Estimates for ideal, clean interfaces

SrHg(111) on top of LaSb(100) | ML-r2SCAN+rVV10 | ideal work of separation 1.09 J/m^2